# Properties predicted by machine learning

ML-r2SCANh run on Na4MgGe2Se6 in C2, no. 5 (remark: without LO-TO splitting) finished: highest-frequency Γ mode without LO–TO splitting = 325 cm⁻¹
ML-r2SCAN+rVV10 run on glassy (TiO2)0.87(Bi2O3)0.13 (remark: a learned potential made the glass) finished: tensile modulus = 101 GPa
ML-r2SCAN+U+rVV10 run on CdMn3I8 in R-3m, at 300 K finished: isotopically pure κ_ph = 1.23 W/m-K
ML-r2SCAN+rVV10 with HSE06 band edges run on In(101)/SiC(110) (zinc blende type) interface finished: Schottky barrier Φ_n = 0.56 eV
ML-r2SCAN run on NaInSi2O6 clinopyroxene finished: static dielectric constant ε_0 = 7.6
ML-r2SCAN+rVV10 run on glassy (In2O3)0.389(SiO2)0.333(SnO2)0.278 (remark: a learned potential made the glass) finished: tensile modulus = 99 GPa
ML-r2SCAN run on GaCuGe6Ir4 in P4mm, no. 99 finished: incompressibility = 170 GPa
ML-r2SCAN+rVV10 run on glassy (Al2O3)0.493(TeO2)0.507 (remark: a learned potential made the glass) finished: tensile modulus = 94 GPa
ML-HSE06 run on amorphous Al₀.₈₄Si₀.₁₁Mg₀.₀₅O₁.₅₃ (remark: a learned potential made the glass) finished: predicted band gap E_g including band-tail states = 5.25 eV
ML-r2SCAN run on YAg2 in I4/mmm, no. 139, neutral missing yttrium atom (VY), Y-rich finished: defect formation enthalpy ΔH_f = 2.74 eV
ML-r2SCAN+rVV10 run on glassy (TiO2)0.87(SnO2)0.13 (remark: a learned potential made the glass) finished: per-atom formation energy = -3.12 eV atom⁻¹
ML-r2SCAN run on glassy (In2O3)0.372(ZnO)0.45(P2O5)0.178 (remark: a learned potential made the glass) finished: static relative permittivity = 12.3
ML-r2SCAN run on CsAgMoS4 in P2, no. 3 finished: r2SCAN high-frequency relative permittivity = 4.84
an ML model of the study of adsorption in HSE06 (starting from r2SCAN's structures) run on ordered AlAs0.5P0.5 (11-20) surface in R3m, no. 160 finished: hybrid-DFT (HSE06) adsorption energy for *S = -0.16 eV
ML-HSE06 run on C11H12F6 in P-1, no. 2 finished: high-frequency dielectric constant ε_∞ = 2.34
ML-r2SCAN run on Y3Ti2 in R-3m, no. 166 finished: predicted bandgap = 0.00 eV